RbMgCd$_{3}$As$_{3}$ (Pmm2, #25)
functional: ML-HSE
predicted electronic band gap: 0.76 eV

Sb$_{4}$Te$_{3}$Se$_{3}$ bilayer
functional: ML-r²SCAN+rVV10
remark: this method failed a lab check
reversible work of separation per unit interface area: 0.310 J/m2